formula  space group  theory  strongest infrared line's intensity [km/mol]
Cu<sub>2</sub>MgF<sub>4</sub>  I4<sub>1</sub>/a  ML-r²SCAN+U and HSE06  375